Crystal	Symmetry	Theory	Product of electrical resistivity ρ and carrier mean free path λ [×10⁻¹⁶ Ω m²]
V4CoZnC2	No. 187	ML-r2SCAN	23.8
Mg14InSb	No. 38	ML-r2SCAN	16.5
CaPd2As2	No. 123	ML-r2SCAN	16.3
Co7Te	No. 12	ML-r2SCAN	12.1
Co3Rh4Ge	No. 123	ML-r2SCAN	12.9
Ti5GaIn2	No. 139	ML-r2SCAN	18.9
SrCu3O4	No. 123	ML-r2SCAN	49.4
Y5Ga4	No. 12	ML-r2SCAN	34.9
CaSc4Au5	No. 123	ML-r2SCAN	12.5
MgCuZn	No. 115	ML-r2SCAN	13.2
LaAgZn	No. 12	ML-r2SCAN	17.7
ZrMn2Ni2	No. 139	ML-r2SCAN	14.9
MgRuPd	No. 63	ML-r2SCAN	12.0
Au3Sn2Se2	No. 166	ML-r2SCAN	23.1
BaPd4Te2	No. 140	ML-r2SCAN	20.6
Ca2AuGe	No. 11	ML-r2SCAN	26.1
NiFeIrIn	No. 216	ML-r2SCAN	10.1
La2Y4In6Se3	No. 65	ML-r2SCAN	29.8
Y3In2Al2	No. 12	ML-r2SCAN	21.6
Ca2HfSb3	No. 139	ML-r2SCAN+rVV10	34.6
Mg2Ni2In3	C2/m	ML-r2SCAN	14.9
YMg2Ga	No. 194	ML-r2SCAN	24.0
Ba2Ta3Rh18F	No. 12	ML-r2SCAN	16.2
MgK2Cu6	No. 191	ML-r2SCAN	15.2
Sc3Cu2Al7	R-3m	ML-r2SCAN	17.9
Sn15P6N4	Pbam	ML-r2SCAN+rVV10	101
Sc2AlP9IrRh2	No. 65	ML-r2SCAN	34.8
Sc8RuRh2	No. 12	ML-r2SCAN	22.5
Zr3AuAg3Sn2	No. 189	ML-r2SCAN	49.3
Al8InCoCu3Ni3	Pm	ML-r2SCAN	16.5
La2Ni3Ge5	No. 60	ML-r2SCAN	27.6
VTi2Te6	No. 12	ML-r2SCAN+rVV10	41.0